Estimated by a model fitted to DFT

At the ML-predicted r²SCAN+rVV10 level, R-3c LaCuO3(01-12) on a P63/mmc WSe2(0001) substrate (remark: this method failed a lab check: work of separation) shows a W_sep of 0.6 J m-2.

According to ML-predicted r²SCAN+rVV10, R-3m NaTmS2(10-14) on a Fm-3m Rb2Se(110) substrate has a W_sep of 0.4 J m-2.

According to ML-predicted r²SCAN+rVV10, P63/mmc Ti2GaN(0001) on P63mc AlN(10-10) (remark: this method failed a lab check: work of separation) has a W_sep of 3.7 J m-2.

According to ML-predicted r²SCAN+rVV10, Fdd2 Y3Ge5(011) on a Fm-3m PaN(100) substrate has a W_sep of 1.8 J m-2.